Estimates for ideal, clean interfaces

Q: What does ML-predicted r²SCAN+rVV10 give for a cubic YPd3(111)/SnSe(010) [Cmcm] junction (remark: this method failed a lab check: work of separation)?
A: The work of separation per unit area is 1.64 J/m^2.

Task: estimate the ML-predicted r²SCAN+rVV10 result for a tetragonal AgGaS2(101)/tetragonal MgSiAs2(101) junction.
Answer: work of separation per unit area 0.81 J/m^2

Task: estimate the ML-predicted r²SCAN+rVV10 result for Hf(0001)/NaF(001) (remark: this method failed a lab check: a work of adhesion's change between two substrates).
Answer: interface separation energy 0.57 J/m^2

Task: estimate the ML-predicted r²SCAN+rVV10 result for an orthorhombic TiSi(110)/tetragonal Dy2O2Te(102) junction (remark: this method failed a lab check: work of separation).
Answer: work of separation per unit area 1.31 J/m^2